Estimates, from a fitted model

Columns: ML-estimated microhardness [GPa]; ML-estimated Debye characteristic temperature [K]; ML-estimated modulus of compression [GPa]; ML-estimated room-temperature thermal conductivity [W/(cm K)]
CrCoPdPt is 2.73 349 180 0.33
CTa$_{0.94}$V$_{0.06}$ is 29.0 597 344 0.35
GdSiS$_{0.02}$O$_{3.98}$ is 8.7 475 154 0.043
SbNO is 3.64 232 27.8 0.059
Hf$_{0.3}$Nb$_{0.7}$B$_{2}$ is 23.2 784 278 0.8
Tm2MgGe2 is 5.4 330 81 0.16
V$_{0.34}$Rh$_{0.66}$C is 13.7 491 236 0.15
Zn3Cd4Te7 is 0.88 181 44.1 0.024
CaCu is 1.11 238 35.3 0.9
cubic Pd$_{1.948}$Ni$_{0.1}$Au$_{1.3}$Sn$_{0.652}$ (Pm$\bar{3}$m) is 3.25 212 158 0.37
Ta0.9Re0.1 is 4.19 274 216 0.29
RuNi$_{2}$Si$_{2}$ is 7.4 401 202 0.15
K3PbBi3S7 is 0.92 206 36.0 0.0066
Cu$_{1.2}$Re$_{0.8}$N is 6.4 318 196 0.15
GaSi$_{4}$Te$_{3}$ is 2.24 234 30.2 0.052
AlPdSe is 3.29 231 70 0.10
Pt$_{3.09}$Rh$_{0.91}$ is 0.81 269 263 0.56
ScRh$_{3}$B$_{0.4}$C$_{0.6}$ is 7.5 398 221 0.17
CrNiRh is 2.28 435 199 0.29
Hf$_{0.16}$Zr$_{0.84}$B$_{2}$ is 20.1 861 238 1.0
Bi₂NdRu₂ is 3.15 191 92 0.10
Cr$_{0.01}$Ga$_{3}$Gd$_{2.985}$Nd$_{0.015}$O$_{12}$Sc$_{1.99}$ is 11.7 482 162 0.037
Zr$_{0.98}$Y$_{0.02}$Ni$_{2}$ is 8.7 368 166 0.12
C$_{0.7}$B$_{0.3}$ is 25.7 882 142 0.60